Values estimated by a neural network for known or invented materials.

With ML-HSE06, we obtain for Se on Ga's site in NaGaSe2 (I4/mcm) (remark: further charges may be stable) a (0/+1) defect level above the top of the valence band of 1.0 eV.

Calculations on the Si_Al defect in Al6Sr4O13 (I-43m, #217) with ML-r2SCAN with HSE06 band edges (remark: further charges may be stable) yield a (0/+1) defect level above the top of the valence band of 5.0 eV.

With ML-HSE06, we obtain for S on F's site in LiGeO2F (Pm) (remark: further charges may be stable) a (0/+1) defect level above the top of the valence band of 2.2 eV.

With ML-r2SCAN+rVV10 with HSE06 band edges, we obtain for the Sr_Ag defect in ScAgBaSe3 (P21/m, #11) (remark: further charges may be stable) a (0/+1) defect level above the top of the valence band of 1.4 eV.

With ML-DD-RSH-CAM, we obtain for the V_P defect in Sr4P2O (I4/mmm, #139) (remark: further charges may be stable) a (0/+1) defect level above the top of the valence band of 2.2 eV.

With ML-HSE06, we obtain for In on Mg's site in Ag2MgGeS3Se (Cm) (remark: further charges may be stable) a (0/+1) defect level above the top of the valence band of 1.6 eV.

With ML-HSE06, we obtain for the N_O defect in Ag2ZrTc2O6F2 (Cmce, #64) (remark: further charges may be stable) a (0/+1) defect level above the top of the valence band of 0.2 eV.

With ML-HSE06, we obtain for the V_N defect in layered hexagonal MoMgN2 (remark: further charges may be stable) a (0/+1) defect level above the top of the valence band of 0.2 eV.

With ML-DD-RSH-CAM, we obtain for interstitial H in K2SI6 (P21/c) (remark: further charges may be stable) a (0/+1) defect level above the top of the valence band of 1.3 eV.

Calculations on the Fe_Mg defect in MgSiO3 (C2/c, #15) with ML-HSE06 (remark: further charges may be stable) yield a (0/+1) defect level above the top of the valence band of 2.7 eV.

Calculations on the Cu_Ga defect in GaCuS2 (I4/mcm, #140) with ML-r2SCAN with HSE06 band edges (remark: further charges may be stable) yield a (0/+1) defect level above the top of the valence band of 0.1 eV.

With ML-HSE06, we obtain for Al on Mg's site in SrMgP3O2N5 (P21/c) (remark: further charges may be stable) a (0/+1) defect level above the top of the valence band of 4.9 eV.

With ML-HSE06, we obtain for O on As's site in Be2Ge2AsP3 (C2) (remark: further charges may be stable) a (0/+1) defect level above the top of the valence band of 0.3 eV.

Calculations on S on O's site in CaO (Fm-3m) with ML-r2SCAN with HSE06 band edges (remark: further charges may be stable) yield a (0/+1) defect level above the top of the valence band of 0.6 eV.

Calculations on the F_S defect in Mo2RuS4 (P-1, #2) with ML-DD-RSH-CAM (remark: further charges may be stable) yield a (0/+1) defect level above the top of the valence band of 0.8 eV.

With ML-r2SCAN with HSE06 band edges, we obtain for interstitial Ga in Ga2(SeO4)3 (R-3) (remark: further charges may be stable) a (0/+1) defect level above the top of the valence band of 4.1 eV.

Calculations on the Ti_Ga defect in Ga2Cu2Te3S (C2, #5) with ML-DD-RSH-CAM (remark: further charges may be stable) yield a (0/+1) defect level above the top of the valence band of 0.1 eV.

Calculations on the Si_Ga defect in TaGaO4 (P2/c, #13) with ML-DD-RSH-CAM (remark: further charges may be stable) yield a (0/+1) defect level above the top of the valence band of 5.6 eV.

Calculations on Te on Sn's site in Mg2SnGeTe4 (P-1) with ML-r2SCAN+rVV10 with HSE06 band edges (remark: further charges may be stable) yield a (0/+1) defect level above the top of the valence band of 0.1 eV.

Calculations on Nd on K's site in KH (Fm-3m) with ML-HSE06 (remark: further charges may be stable; 4f levels left out) yield a (0/+1) defect level above the top of the valence band of 3.6 eV.

With ML-HSE06, we obtain for the F_O defect in V4Bi6BaO20 (P-1, #2) (remark: further charges may be stable) a (0/+1) defect level above the top of the valence band of 2.8 eV.

Calculations on the Li_O defect in Zn3O5C (P2/m, #10) with ML-DD-RSH-CAM (remark: further charges may be stable) yield a (0/+1) defect level above the top of the valence band of 5.0 eV.

With ML-r2SCAN with HSE06 band edges, we obtain for O on N's site in NbON (P21/c) (remark: further charges may be stable) a (0/+1) defect level above the top of the valence band of 2.7 eV.

Calculations on the V_Sn defect in SnPa2CoO8 (Cmmm, #65) with ML-r2SCAN with HSE06 band edges (remark: further charges may be stable) yield a (0/+1) defect level above the top of the valence band of 0.8 eV.

With ML-r2SCAN with HSE06 band edges, we obtain for interstitial Li in La3Fe5O12 (Ia-3d) (remark: further charges may be stable) a (0/+1) defect level above the top of the valence band of 3.2 eV.

Calculations on the N_Se defect in La2O2Se (P-3m1, #164) with ML-r2SCAN with HSE06 band edges (remark: further charges may be stable) yield a (0/+1) defect level above the top of the valence band of 0.7 eV.

With ML-r2SCAN with HSE06 band edges, we obtain for the O_i defect in WGaIn2NdO10 (P-1, #2) (remark: further charges may be stable; 4f levels left out) a (0/+1) defect level above the top of the valence band of 1.3 eV.

Calculations on Sn on La's site in Sr4LaAsSe4 (P42/m) with ML-HSE06 (remark: further charges may be stable) yield a (0/+1) defect level above the top of the valence band of 0.6 eV.

With ML-r2SCAN with HSE06 band edges, we obtain for the V_Mo defect in BaMo4O16P2 (I-42m, #121) (remark: further charges may be stable) a (0/+1) defect level above the top of the valence band of 0.9 eV.

With ML-HSE06, we obtain for the Se_Ga defect in Ga2ZnSe4 (I-4, #82) (remark: further charges may be stable) a (0/+1) defect level above the top of the valence band of 0.9 eV.

With ML-r2SCAN with HSE06 band edges, we obtain for the Li_Pb defect in Pb2SrLi6O6 (R-3, #148) (remark: further charges may be stable) a (0/+1) defect level above the top of the valence band of 0.6 eV.

With ML-r2SCAN with HSE06 band edges, we obtain for the F_O defect in TiZnO3 (R3c, #161) (remark: further charges may be stable) a (0/+1) defect level above the top of the valence band of 3.8 eV.